1. YN (Fm-3m, No. 225), Y diffusing interstitially, ion charge: 3, path: the easiest: ML-r²SCAN on a learned potential's paths migration barrier 1.3 eV
2. AgH$_{3}$Re$_{5}$O$_{3}$S (P-1, No. 2), Ag vacancy diffusion, ion charge: 1, path: the easiest: ML-r²SCAN on a learned potential's paths migration barrier 0.7 eV